Estimated by a model fitted to DFT

monoclinic HfO2 (space group P21/c), nearest-neighbour configuration of one Mn atom in an interstitial position and interstitial O / ML-estimated HSE06 (remark: shallow levels aren't counted) / transition level above valence band (+4/+3): 0.83 eV
bixbyite Sc2O3, Cr interstitial paired with a H_i interstitial / estimated HSE06 (remark: shallow levels aren't counted) / transition level above valence band (+4/+3): 1.53 eV
bixbyite In2O3 (space group Ia-3), Ca occupying one In site adjacent to a single Sn atom replacing In / estimated HSE06 / defect-pair binding energy for Ca_In(-1) + Sn_In(+1) → Ca_In–Sn_In(0): 0.47 eV
C (space group Fd-3m), nearest-neighbor pair of interstitial Ni and a Cl atom occupying a C site / estimated HSE06 (remark: shallow levels aren't counted) / +2/+1 ionization level above the VBM: 1.37 eV
zinc-blende GaAs, Ta on Ga's site next to a vacancy of As / surrogate HSE06 / energy lowering upon pairing, Ta_Ga(+1) + v_As(+1) → Ta_Ga–v_As(+2): 0.5 eV
crystalline InGaZnO4, with Ga and Zn ordered in rows, complex of germanium replacing an indium atom and tungsten in place of one zinc atom / ML-predicted HSE06 (remark: shallow levels aren't counted) / (+4/+3) level measured from the valence band maximum: 1.84 eV
HfZrO4 (space group Pc), La replacing a Hf atom paired with an extra, interstitial N atom, an ordered alloy / surrogate HSE06 / binding energy (positive if they attract) (between neutral defects): 2.34 eV
Cu (space group Fm-3m), vacancy-mediated Cd_Cu (V_Cu partner), fcc / ML-r2SCAN / migration energy: 0.85 eV
zinc-blende GaP (space group F-43m), As_Ga substitution next to interstitial hydrogen / estimated HSE06 (remark: shallow levels aren't counted) / E(+1/0) − E_VBM: 1.59 eV
wurtzite ZnO, complex of a C_O substitution and Cl at an O site / ML-HSE06 / Fermi-level-dependent binding energy at mid-gap: 0.23 eV
hexagonal La2O3, B on La's site next to Si on La's site / estimated HSE06 / energy released by the reaction B_La(+3) + Si_La(+1) → B_La–Si_La(+4): 0.58 eV
α-quartz SiO2 (space group P3221), N occupying one O site as a nearest neighbour of an extra C atom between lattice sites / ML-predicted HSE06 / complex binding energy, N_O(0) + C_i(0) → N_O–C_i(0): 3.19 eV